| compound | space group | system | method | remark | (+/0) charge transition level above the VBM [eV] |
|---|---|---|---|---|---|
| GeTa2O6 | C2/c | O vacancy | ML-r²SCAN with HSE06 band edges | further charges may be stable | 2.10 |